ML estimates for known or invented materials (not calculations)

Ca₅SnIr₂Au₂ (R3̄m) was studied in ML-r2SCAN meta-GGA, where its elastic constant (C11) equals 98 GPa.

CuFe2W3O12 (P-1) was studied in ML-r²SCAN+U, where its elastic constant (C11) equals 188 GPa.

Within ML-r2SCAN meta-GGA, CeNi9In2 (P4/mbm) is found to have an elastic constant (C11) of 241 GPa.

Within ML-r²SCAN+rVV10, C₂₂H₁₈Cu₄I₄N₄S₂ (P1̄) is found to have an elastic constant (C11) of 26 GPa.

Within ML-r2SCAN meta-GGA, Pr₅Sn₃ (P6₃/mcm) is found to have an elastic constant (C11) of 106 GPa.

Within ML-r2SCAN meta-GGA, Sc₄Nb₃Os (P4/mnc) is found to have an elastic constant (C11) of 174 GPa.

Within ML-r2SCAN meta-GGA, NiRhIr4 (P4/mmm) is found to have an elastic constant (C11) of 618 GPa.

Ni₂AgIn₂ (P4/mbm) was studied in ML-r2SCAN meta-GGA, where its elastic constant (C11) equals 172 GPa.